Predictions of a model fitted to DFT.

We ran ML-r2SCAN+rVV10 on Co1 Sb1 Se4 [C2/m] (temp. 300 K) and found that its median phonon group velocity (heat-carrying modes) is 2.55 km s⁻¹. When Ag1 Cu2 S4 Ta1 [I-42m] (temp. 300 K) is calculated with ML-r2SCAN meta-GGA, the median phonon group velocity (heat-carrying modes) is 1.61 km s⁻¹. We ran ML-r2SCAN+rVV10 on Cs1 Li1 S1 [P4/nmm] (temp. 300 K) and found that its median phonon group velocity (heat-carrying modes) is 1.80 km s⁻¹. When Co1 Nb1 O4 [C2/m] (temp. 300 K) is calculated with ML-r2SCAN+U, the median phonon group velocity (heat-carrying modes) is 3.90 km s⁻¹. We ran ML-r2SCAN+rVV10 on LiPbI3 [R-3] (at 300 K) and found that its median phonon group velocity (heat-carrying modes) is 1.112 km s⁻¹. We ran ML-r2SCAN meta-GGA on Co2 Mg1 O6 Si1 [R-3] (temp. 300 K) and found that its median phonon group velocity (heat-carrying modes) is 5.26 km s⁻¹. When Ga1 N5 Si3 [C2/m] (temp. 300 K) is calculated with ML-r2SCAN meta-GGA, the median phonon group velocity (heat-carrying modes) is 5.14 km s⁻¹. We ran ML-r2SCAN meta-GGA on Ge3 Mg5 N6 P6 Re2 [R-3] (temp. 300 K) and found that its median phonon group velocity (heat-carrying modes) is 3.32 km s⁻¹. When Cu3 Ga2 In1 S16 Te8 Zn18 [P-1] (temp. 300 K) is calculated with ML-r2SCAN meta-GGA, the median phonon group velocity (heat-carrying modes) is 2.25 km s⁻¹. We ran ML-r2SCAN meta-GGA on Pb2B5O9I [Pnn2] (at 300 K) and found that its median phonon group velocity (heat-carrying modes) is 1.98 km s⁻¹. We ran ML-r2SCAN meta-GGA on F4 Mg1 Sr1 [I41/a] (temp. 300 K) and found that its median phonon group velocity (heat-carrying modes) is 2.58 km s⁻¹. We ran ML-r2SCAN meta-GGA on HfGeO4 [Pna21] (at 300 K) and found that its median phonon group velocity (heat-carrying modes) is 3.13 km s⁻¹. When Au1 La2 Rb1 S8 Sn1 [C2] (temp. 300 K) is calculated with ML-r2SCAN meta-GGA, the median phonon group velocity (heat-carrying modes) is 1.61 km s⁻¹. When Ge1 Rb2 Se3 [P-1] (temp. 300 K) is calculated with ML-r2SCAN+rVV10, the median phonon group velocity (heat-carrying modes) is 1.38 km s⁻¹. When ordered Zn0.75Cd0.25Te [P-43m] (temp. 300 K) is calculated with ML-r2SCAN meta-GGA, the median phonon group velocity (heat-carrying modes) is 1.85 km s⁻¹. We ran ML-r2SCAN+rVV10 on Pb1 S7 Sc4 [P21/m] (temp. 300 K) and found that its median phonon group velocity (heat-carrying modes) is 2.02 km s⁻¹.